Estimates, from a fitted model

For each compound: ML-estimated band gap energy [eV]; ML-estimated Debye temperature [K]; ML-estimated melting point T_m [K]
Cu2ZnSn0.94Ge0.06S4 | 1.53, 312, 1300
K<sub>0.03</sub>Ag<sub>1.97</sub>SrGeS<sub>4</sub> | 1.83, 219, 1200
Sb<sub>2</sub>Te<sub>1.7</sub>S<sub>1.3</sub> | 0.57, 180, 860
Sb0.32Si0.68 | 0.62, 324, 1000
silver aluminum gallium telluride (AgAl<sub>0.67</sub>Ga<sub>0.33</sub>Te<sub>2</sub>) | 1.82, 184, 1100
In3O26Rb3Se9Te | 4.18, 238, 940
strontium ytterbium oxide (Sr<sub>3</sub>Yb<sub>4</sub>O<sub>9</sub>) | 4.39, 382, 2400
Bi5Br0.4I0.6O7 | 2.78, 196, 1200
silver tin bismuth selenide (AgSn<sub>0.78</sub>Bi<sub>0.22</sub>Se<sub>2</sub>) | 0.55, 176, 920
KIn(SnSe<sub>3</sub>)<sub>2</sub> | 1.82, 160, 910
Cu<sub>2</sub>ZnSn<sub>0.4</sub>Si<sub>0.6</sub>S<sub>4</sub> | 2.17, 334, 1300
La<sub>1.99</sub>Eu<sub>0.01</sub>O<sub>2</sub>Se | 3.75, 328, 2200
lanthanum gadolinium tantalum oxide (La<sub>0.25</sub>Gd<sub>0.75</sub>TaO<sub>4</sub>) | 4.95, 404, 2200
neodymium yttrium iridium oxide (Nd<sub>1.2</sub>Y<sub>1.8</sub>IrO<sub>7</sub>) | 0.64, 421, 2000
ruthenium osmium oxide (Ru<sub>0.93</sub>Os<sub>0.07</sub>O<sub>2</sub>) | 0.54, 560, 1700
Mg0.11Zn0.89Cu2SnS4 | 1.51, 308, 1300
Na2Cd(GeO3)2 (Cc) | 3.79, 353, 1200
K<sub>2</sub>O<sub>10</sub>Sc<sub>2</sub>Ti<sub>3</sub> | 3.49, 553, 1700
Ga<sub>4</sub>GeSe<sub>7</sub> | 2.48, 231, 1100
Ag8SiSe6 | 1.09, 151, 1100
strontium praseodymium titanium oxide (SrPr<sub>4</sub>Ti<sub>4</sub>O<sub>15</sub>) | 3.67, 502, 1900
cesium titanium sulfide (Cs<sub>2</sub>TiS<sub>3</sub>) | 2.09, 177, 1200
RbSeGeN | 2.69, 205, 910
AgAlS<sub>0.5</sub>Se<sub>1.5</sub> | 2.75, 222, 1200
Mg1.07Sc0.1B1.84O4 | 7.43, 875, 1600
CaAl<sub>2</sub>TeSe<sub>6</sub> | 1.94, 210, 1000
Sr<sub>2</sub>La<sub>0.2</sub>Eu<sub>0.8</sub>RuO<sub>6</sub> | 1.61, 373, 1900
Ba<sub>3</sub>AlS<sub>4</sub>I | 3.76, 218, 1600
zinc mercury selenide (Zn<sub>0.66</sub>Hg<sub>0.34</sub>Se) | 1.19, 211, 1400
Li<sub>0.18</sub>Na<sub>0.82</sub>AsSe<sub>2</sub> | 1.71, 188, 680
KTa2Tl3Se12 | 1.30, 137, 880
lithium tin arsenide (LiSnAs) | 0.55, 256, 920